- Ca₃YMn₃₃Zn₁₁Pd₄ (space group I4mm): ML-r2SCAN modulus of elasticity in shear 44.5 GPa